* ML GaS/Sc(0001): ML-r2SCAN+rVV10 with HSE06 band edges (remark: this method failed a lab check) n-SBH 1.6 eV